Machine-learning estimates, not calculations

According to ML-estimated r2SCAN, diffusion of interstitial cobalt in tetragonal zirconium(IV) oxide (No. 137) (2+ charge state) has a migration barrier of 2.17 eV.
According to ML-r2SCAN, diffusion of interstitial carbon in polar orthorhombic hafnium(IV) oxide (No. 29) (neutral charge state) has a migration barrier of 1.32 eV.
According to ML-estimated HSE06, diffusion of interstitial ruthenium in zinc-blende ZnTe (No. 216) (4+ charge state) has a migration barrier of 1.49 eV.
According to surrogate r2SCAN, diffusion of interstitial vanadium in 3C-carborundum (No. 216) (neutral charge state) has a migration barrier of 2.42 eV.